A fitted model's guesses for real and hypothetical materials

When BaYLiTe3 (Cmcm) is calculated with ML-r²SCAN+rVV10, the widest phonon gap is 86 cm-1.